Machine-learning estimates, not calculations

Task: estimate the ML-estimated HSE06 result for the Cu–Be complex (Cu(i)–Be(Hf)) in monoclinic hafnia [P21/c, monoclinic] (remark: shallow levels aren't counted).
Answer: (-3/-1) transition level below the conduction band 0.29 eV

Task: estimate the surrogate HSE06 result for the Ti–Ti complex (Ti(Ga)–Ti(Ga)) in monoclinic gallium(III) oxide (remark: shallow levels aren't counted).
Answer: (0/+1) donor level below the conduction band 0.55 eV

Q: What does ML-estimated HSE06 give for the Zn–Be complex (Zn(Si)–Be(Si)) in silicon-I (remark: shallow levels aren't counted)?
A: The (-1/0) acceptor level below the conduction band is 0.94 eV.

Q: What does ML-predicted HSE06 give for Ag on C's site next to Au on Si's site in 4H-SiC [P63mc] (remark: shallow levels aren't counted)?
A: The (-1/0) acceptor level below the conduction band is 1.74 eV.

Task: estimate the ML-HSE06 result for Re on Zr's site next to Si on Zr's site in monoclinic ZrO2 [P21/c] (remark: shallow levels aren't counted).
Answer: (+1/+2) double donor level below the conduction band 2.18 eV

Task: estimate the ML-estimated HSE06 result for the Ta–Ga complex (Ta(Sn)–Ga(Sn)) in α-stannous oxide [P4/nmm, tetragonal] (remark: shallow levels aren't counted).
Answer: (0/+1) donor level below the conduction band 0.6 eV

Task: estimate the estimated HSE06 result for the Nb–Ge complex (Nb(Si)–Ge(Si)) in sinoite (disilicon dinitride oxide) (remark: shallow levels aren't counted).
Answer: (-3/-1) transition level below the conduction band 0.85 eV

Task: estimate the ML-HSE06 result for an oxygen–magnesium divacancy (Va(O)–Va(Mg)) in cubic magnesia (MgO) [Fm-3m, cubic] (remark: shallow levels aren't counted).
Answer: (-1/0) acceptor level below the conduction band 2.75 eV

Task: estimate the estimated HSE06 result for a complex of a vanadium atom occupying a Ge lattice site and a B atom occupying a Ge lattice site in zincblende SiGe [F-43m, cubic] (long-range-ordered alloy) (remark: shallow levels aren't counted).
Answer: (-2/0) transition level below the conduction band 0.32 eV

Q: What does surrogate HSE06 give for the O–Fe complex (O(i)–Fe(Al)) in alpha-aluminum oxide (remark: shallow levels aren't counted)?
A: The (+1/+2) double donor level below the conduction band is 7.6 eV.

Q: What does ML-estimated HSE06 give for the H–Ge complex (H(i)–Ge(Zr)) in zircon-type ZrSiO4 (remark: shallow levels aren't counted)?
A: The (-1/+1) transition level below the conduction band is 2.55 eV.

Task: estimate the ML-HSE06 result for the C–O complex (C(i)–O(C)) in cubic diamond (carbon) (remark: shallow levels aren't counted).
Answer: (0/+1) donor level below the conduction band 3.97 eV

Q: What does estimated HSE06 give for the Zn–Ga complex (Zn(Ge)–Ga(Ge)) in diamond-cubic germanium [Fd-3m, cubic] (remark: shallow levels aren't counted)?
A: The (-2/-1) double acceptor level below the conduction band is 0.48 eV.

Task: estimate the ML-estimated HSE06 result for the Cu–Sr complex (Cu(i)–Sr(Zn)) in zincblende zinc sulphide [F-43m, cubic] (remark: shallow levels aren't counted).
Answer: (+1/+2) double donor level below the conduction band 3.01 eV

Task: estimate the estimated HSE06 result for the Fe–As complex (Fe(i)–As(B)) in c-boron nitride (remark: shallow levels aren't counted).
Answer: (0/+1) donor level below the conduction band 1.8 eV

Task: estimate the ML-HSE06 result for Ti on Mo's site next to interstitial Li in 2H-MoS2 [P63/mmc] (remark: shallow levels aren't counted).
Answer: (-1/0) acceptor level below the conduction band 1.25 eV

Task: estimate the estimated HSE06 result for the Ti–Ta complex (Ti(Ga)–Ta(Ga)) in zincblende gallium(III) phosphide (remark: shallow levels aren't counted).
Answer: (0/+1) donor level below the conduction band 0.89 eV

Task: estimate the surrogate HSE06 result for the vacancy–Ga complex (Va(Y)–Ga(O)) in C-type yttria (remark: shallow levels aren't counted).
Answer: (-2/0) transition level below the conduction band 1.97 eV

Task: estimate the ML-predicted HSE06 result for As on Si's site next to interstitial Na in α-quartz SiO2 [P3221] (remark: shallow levels aren't counted).
Answer: (-2/0) transition level below the conduction band 0.59 eV

Task: estimate the ML-predicted HSE06 result for the Re–C complex (Re(Zn)–C(O)) in wurtzite zinc(II) oxide [P63mc, hexagonal] (remark: shallow levels aren't counted).
Answer: (+1/+2) double donor level below the conduction band 0.66 eV

Task: estimate the ML-predicted HSE06 result for the H–C complex (H(i)–C(Se)) in cubic zinc(II) selenide (remark: shallow levels aren't counted).
Answer: (0/+1) donor level below the conduction band 2.26 eV

Q: What does surrogate HSE06 give for the Fe–Ta complex (Fe(i)–Ta(Al)) in wurtzite aluminum nitride (remark: shallow levels aren't counted)?
A: The (+2/+3) triple donor level below the conduction band is 3.71 eV.

Task: estimate the estimated HSE06 result for the Ti–C complex (Ti(W)–C(W)) in 2H-tungsten diselenide (remark: shallow levels aren't counted).
Answer: (-2/-1) double acceptor level below the conduction band 0.74 eV

Q: What does surrogate HSE06 give for the P–P complex (P(S)–P(S)) in 2H-tungsten disulphide [P63/mmc, hexagonal] (remark: shallow levels aren't counted)?
A: The (-1/0) acceptor level below the conduction band is 1 eV.